Surrogate-model predictions

| compound | system | method | binding energy of the neutral pair [eV] |
|---|---|---|---|
| monoclinic HfO2 | Hf vacancy as a nearest neighbour of In substituting for Hf | ML-estimated HSE06 | 0.8 |